Machine-learning estimates, not calculations

Q: What does estimated r2SCAN+rVV10 give for P63/mmc Ti(0001) on P-3m1 SnSe2(0001) (remark: this method failed a lab check: work of separation)?
A: The work of separation is 3.79 J/m².